Estimates, from a fitted model

compound | ML-estimated band gap [eV]
Ba2AsBi0.3Sb0.7Se5: 1.23
AsPSr3: 1.35
Mg0.6Mn0.4GeN2: 2.93
CsYZn0.8Cd0.2Se3: 2.46
Ni0.03Mg0.97I2O6: 3.96
ScAlPb3S6: 1.72
Ba0.34Sr0.66TiO3: 3.35
BaLi2O4Sn: 4.31
Li2MnO8Se2: 3.80
AgMn2O6Tl: 1.43
LuMoBrO4: 2.97
La0.85Bi0.15S1.4H0.2: 2.08
Sr0.93Ba0.07Cu2O2: 3.28
Sr3InP2.4N0.6: 1.23
Tl2Sn(PS3)2 (P-3): 2.25
Ga1.85Cu0.6Se2.4: 1.64
BaCd2P0.2As1.8: 0.62
K3CoC6O6: 3.31
C0.8N0.2: 3.22
MnIn2Cd0.04Hg0.96Se5: 1.32
Li0.49La0.51TiO3: 3.59
P2S8SrZr: 2.47
F3FeIn: 3.00
iron(III) sulfide: 0.82